Estimated by a model fitted to DFT

ML-predicted HSE06 run on cubic Sc2O3 (Ia-3), Li atom at an interstitial site beside an O vacancy (remark: shallow levels aren't counted) finished: E_C − ε(0/-1) = 0.13 eV
ML-predicted HSE06 run on bixbyite In2O3 (Ia-3), single Li atom replacing In next to a single Ta atom replacing In (remark: shallow levels aren't counted) finished: CBM-referenced depth of ε(+2/+1) = 2.3 eV
surrogate HSE06 run on rutile GeO2, In substituting for Ge and Y occupying one Ge site side by side (remark: shallow levels aren't counted) finished: energy of the -1/-2 transition below the conduction band bottom = 2.5 eV
ML-estimated HSE06 run on β-Ga2O3, nearest-neighbour pair of the B_Ga substitutional defect and substitutional Hf on the Ga site (remark: shallow levels aren't counted) finished: +2/+1 thermodynamic level below the CBM = 3.9 eV
ML-predicted HSE06 run on 2H-WSe2, W vacancy adjacent to vanadium at an interstitial site (remark: shallow levels aren't counted) finished: charge-state transition level (−/0) under the CBM = 1.04 eV
surrogate HSE06 run on hafnon, HfSiO4, As on Si's site next to Zn on Si's site (remark: shallow levels aren't counted) finished: E_C − ε(-1/-3) = 2.06 eV
ML-estimated HSE06 run on HfZrO4 (Pc), Sc on Hf's site next to Ta on Zr's site, an ordered alloy (remark: shallow levels aren't counted) finished: -1/-2 level below the conduction band minimum = 0.3 eV
ML-predicted HSE06 run on diamond-cubic Ge, interstitial Cl atom with an interstitial Li atom as its nearest neighbour (remark: shallow levels aren't counted) finished: +1/0 thermodynamic level below the CBM = 0.16 eV
ML-HSE06 run on α-Al2O3, calcium atom occupying an aluminum site paired with gallium substituting for oxygen (remark: shallow levels aren't counted) finished: distance of the +4/+2 level below the conduction band = 5.74 eV
surrogate HSE06 run on 4H-SiC (P63mc), Pt occupying one Si site and N at an interstitial site side by side (remark: shallow levels aren't counted) finished: distance of the -2/-3 level below the conduction band = 0.02 eV
estimated HSE06 run on wurtzite AlN, Zn_Al-N_i complex (remark: shallow levels aren't counted) finished: depth of the +1/0 level below the CBM = 4.37 eV
surrogate HSE06 run on silicon, O in place of one Si atom beside substitutional B on the Si sublattice (remark: shallow levels aren't counted) finished: ε(+1/0) measured down from the conduction band edge = 0.52 eV
surrogate HSE06 run on bixbyite Y2O3, substitutional N on the O site with an extra N atom between lattice sites as its nearest neighbour (remark: shallow levels aren't counted) finished: CBM-referenced depth of ε(+6/+4) = 5.28 eV
surrogate HSE06 run on alpha-quartz SiO2 (P3221), Al on Si's site next to interstitial Si (remark: shallow levels aren't counted) finished: -1/-2 thermodynamic level below the CBM = 0.27 eV
ML-HSE06 run on rutile TiO2 (P42/mnm), N on O's site next to P on Ti's site (remark: shallow levels aren't counted) finished: +4/0 transition level relative to the CBM (downward) = 1.74 eV
ML-estimated HSE06 run on zinc-blende GaAs, Li_Ga-Si_As pair (remark: shallow levels aren't counted) finished: charge transition level (-1/-2) below the conduction band minimum = 0.62 eV